{"compound": "Co₇₇Ca₁₀Ba₈Si₅ glass", "method": "ML-r2SCAN", "remark": "a learned potential made the glass", "mean coordination number ⟨r⟩": 11.5}
{"compound": "amorphous Sb₂₂As₂₈Te₅₀", "method": "ML-r2SCAN+rVV10", "remark": "a learned potential made the glass", "mean coordination number ⟨r⟩": 2.6}
{"compound": "amorphous As₁₅Sb₁₅Ga₃Se₆₇", "method": "ML-r2SCAN+rVV10", "remark": "a learned potential made the glass", "mean coordination number ⟨r⟩": 2.4}
{"compound": "Co₈₂Zr₈Si₅La₅ glass", "method": "ML-r2SCAN", "remark": "a learned potential made the glass", "mean coordination number ⟨r⟩": 12.3}
{"compound": "amorphous Si₄₂N₅₈ (2.742 g/cm3)", "method": "ML-r2SCAN+rVV10", "remark": "a learned potential made the glass; the potential biases the coordination", "mean coordination number ⟨r⟩": 3.4}
{"compound": "amorphous Sb₃₈C₄₇Cu₁₅ (2.371 g/cm3)", "method": "ML-r2SCAN+rVV10", "remark": "a learned potential made the glass; the potential biases the coordination", "mean coordination number ⟨r⟩": 3.7}
{"compound": "amorphous Co49H32Al19 at 1.798 g/cm³", "method": "ML-r2SCAN+rVV10", "remark": "a learned potential made the glass; the potential biases the coordination", "mean coordination number ⟨r⟩": 8.6}
{"compound": "amorphous Fe₆₇N₃₃", "method": "ML-r2SCAN", "remark": "a learned potential made the glass", "mean coordination number ⟨r⟩": 10.1}